tetragonal CsCuTe₂Zn in I4̄m2, no. 119 was studied in ML-r2SCAN+rVV10, where its rigidity modulus equals 15.6 GPa.

amorphous 38.9Nb₂O₅–41.3HfO₂–19.8Al₂O₃ (mol%) was studied in ML-r2SCAN+rVV10 (remark: a learned potential made the glass), where its formation energy per atom (E_form) equals -3.14 eV/atom.

tetragonal N₄Sc₄Y in I4/m, no. 87 was studied in ML-r2SCAN, quasi-harmonic to first order, where its r²SCAN orientation-averaged coefficient of linear thermal expansion at 300 K equals 7.4 ×10⁻⁶ K⁻¹.

Within ML-r2SCAN+rVV10, amorphous 60.1TeO₂–22.4Nb₂O₅–17.5Bi₂O₃ (mol%) (remark: a learned potential made the glass) is found to have a formation energy per atom (E_form) of -1.81 eV/atom.

Within ML-r2SCAN+rVV10, monoclinic F₁₆Ge₃Pb in P2/c, no. 13 is found to have a m_h* of 19.4 m_0.

Within ML-r²SCAN, the dilute limit of Ga doping in Rh is found to have an E_sol relative to the pure solute element of -1.23 eV.

Within ML-r²SCAN, Nb2Al12Ir2Se5 in I4/mmm is found to have a heat of formation of -0.68 eV/atom.

Within ML-r²SCAN, NiS2O7 in P-1 is found to have a low-frequency dielectric constant of 5.19.

Within ML-r²SCAN, orthorhombic Mn₁₂Pd₂SnTa in Pbcm, no. 57 is found to have a bulk modulus of 90 GPa.

The (111) surface of K2Al8GeSe14 in Fmm2 was studied in ML-r²SCAN, where its IP equals 5.17 eV.

Within ML-r²SCAN, orthorhombic Au₂InLa in Pmmn, no. 59 is found to have a bulk modulus of 81 GPa.

Ag2Ga2GeS6 in C2/m (at 300 K) was studied in ML-r²SCAN, where its isotopically pure lattice thermal conductivity equals 1.78 W/(m·K).